Estimated by a model fitted to DFT

[ML-estimated r2SCAN+rVV10] LiCl(100) (Fm3̄m) covered by TiAl(101) (P4/mmm) (remark: this method failed a lab check: work of separation): separation work = 0.4 J m⁻²
[ML-estimated r2SCAN+rVV10] Pm-3m BaMoO3(100) on Fd-3m YPt2(100): separation work = 2.7 J m⁻²